# Properties predicted by machine learning for materials that may not exist (not first-principles results)

According to ML-r2SCAN+rVV10, AuBr7 (P-1, no. 2) has an estimated band gap including spin-orbit coupling of 1.02 eV.
According to ML-r2SCAN+rVV10, I2S2Sc (C2/m, no. 12) has an estimated band gap including spin-orbit coupling of 1.38 eV.
At the ML-r2SCAN+rVV10 level, KLi2Na3Pa2Te8 (P2/m, no. 10) shows an estimated band gap including spin-orbit coupling of 0.64 eV.
According to ML-r2SCAN meta-GGA, InMg2Pd4Sn3 (Immm, no. 71) has an estimated band gap including spin-orbit coupling of 0.00 eV.
According to ML-r2SCAN meta-GGA, Fe2NaNpO8 (I-4, no. 82) has an estimated band gap including spin-orbit coupling of 0.44 eV.
According to ML-r2SCAN meta-GGA, CuNi9Zr3 (Imm2, no. 44) has an estimated band gap including spin-orbit coupling of 0.00 eV.
At the ML-HSE06 hybrid DFT level, K2ZnGe2Se6 (Cc) shows an estimated band gap including spin-orbit coupling of 2.56 eV.
At the ML-r2SCAN+rVV10 level, GeS5Sc2 (Pmm2, no. 25) shows an estimated band gap including spin-orbit coupling of 1.41 eV.